Machine-learning estimates, not calculations

estimated HSE06 run on polar orthorhombic HfO2, first-neighbour pair formed by one Te atom in place of a host O atom and substitutional La on the Hf site (remark: shallow levels aren't counted) finished: -1/-3 thermodynamic level (from VBM) = 5.68 eV
estimated HSE06 run on 3C-SiC, nearest-neighbor pair of a Fe_i interstitial and Al in place of one Si atom (remark: shallow levels aren't counted) finished: (+1/0) level measured from the valence band maximum = 1.04 eV